Machine-learning estimates, not calculations

Q: What does ML-r2SCAN+rVV10 give for the scheelite-type CaWO<sub>4</sub> (112)–Pd (001) interface (remark: this method failed a lab check: a work of adhesion's change between two substrates)?
A: The interfacial work of separation is 0.9 J m⁻².